Approximate values from a learned model for real and hypothetical materials:

When the (001) surface plane of ZrPr2 (space group Immm) is calculated with ML-r2SCAN+rVV10, the work function φ is 2.9 eV.
We ran ML-r²SCAN on LiSm(SeO3)(SeO4) (space group P21/c) and found that its mh* is 6 mₑ.
We ran ML-r2SCAN+rVV10 on monolayer phosphorene in contact with Ir(111) and found that its work per unit area to rigidly separate the interface is 3.4 J/m².
When Li2MgCl4 (space group Fd-3m) is calculated with ML-r²SCAN, the shear modulus is 14 GPa.
When melt-quenched amorphous Ge–Si–As–Se–S (28 at.% Ge, 25 at.% Si, 4 at.% As, 17 at.% Se and 26 at.% S) is calculated with an ML model of a learned potential, the mass density is 3.2 g/cc.
When the interface of Ga0.75In0.25As with AlP0.3125As0.6875 on Si0.75Ge0.25(001) is calculated with ML-HSE06 + spin-orbit coupling (remark: this method failed a lab check), the Ev(In0.25Ga0.75As) - Ev(AlAs0.6875P0.3125) is 0.9 eV.
When the interface of Ga0.0625In0.9375As with Al0.75In0.25As on InAs(001) is calculated with ML-HSE06 + spin-orbit coupling (remark: this method failed a lab check), the Ev(In0.9375Ga0.0625As) - Ev(In0.25Al0.75As) is 0.1 eV.
When Be2Cu2Sn2H2O9 (space group R3c) is calculated with ML-r²SCAN, the mh* is 5 mₑ.
When the (11-21) surface plane of Hf9O2N4 (space group P-3c1) is calculated with ML-r²SCAN, the surface energy σ is 2.0 J/m².
We ran ML-r2SCAN+U+rVV10 on Ce5C2Br9 (space group Pnma) and found that its mh* is 17 mₑ.
We ran ML-r2SCAN with hybrid band edges on a film of a-Al0.7Ga0.3O1.09N0.27 on InGaAs2 (remark: a learned potential made the glass; this method failed a lab check) and found that its Ec(Al0.7Ga0.3O1.09N0.27) - Ec(InGaAs2) is 1.9 eV.
We ran ML-r2SCAN+D3 on amorphous Ge11S89 (remark: a learned potential made the glass) and found that its predicted energy gap excluding band tails is 2.5 eV.
We ran ML-r2SCAN+rVV10 on LiNi9O10 (space group P-1) (remark: without LO-TO splitting) and found that its ω_max(Γ) is 557 cm^-1.
We ran ML-r²SCAN on the Fe_In + In_Fe antisite pair in Co2FeIn (space group Fm-3m) (charge: 0) and found that its total energy change on exchanging the positions of two nearby atoms is 0.4 eV.
When the (001) surface plane of Zn2Ca2P2O (space group I4/mmm) (from the bulk band edges) is calculated with ML-r²SCAN, the VBM depth below vacuum is 3.4 eV.
When Sr on O's site in Ca2GaTaO6 (space group C2/m) is calculated with ML-r2SCAN with HSE06 band edges (remark: further charges may be stable), the transition level ε(+1/0) measured from the VBM is 4.4 eV.